Surrogate-model predictions

ML-estimated HSE06 gives niobium at a hafnium site paired with zirconium on the hafnium site in baddeleyite-type HfO2 a E_B (neutral) of 0 eV.